# Learned estimates of DFT results for known or invented materials

## Zr3TaAgPd3S12 (#2)
ML-r²SCAN results
theoretical density: 4.98 g/cc